# Learned estimates of DFT results for known or invented materials

When U5Rb4O16Cl2 in P21/c, No. 14 is calculated with ML-r2SCAN, the predicted band gap is 1.8 eV.
When a CdKAsBr6(11-23) slab in P312, No. 149 is calculated with ML-r2SCAN, the adsorption energy of O by r2SCAN is 2.1 eV.
We ran ML-HSE06 on a Li dopant on a Cd site in CdGeP2 in I-42d, No. 122 (remark: further charges may be stable) and found that its transition level above valence band (0/-1) is 0.0 eV.
When Ga2Co6B in Fm-3m, No. 225 is calculated with ML-r2SCAN, the plasma frequency is 3.2 eV.